Output of a DFT surrogate for possibly hypothetical materials (not simulated directly):

Ca₃Cu₅Ag₃I₂Cl₁₂ (Imma), at 300 K by ML-r²SCAN => lattice contribution to thermal conductivity in the isotopically pure limit 0.4 W/mK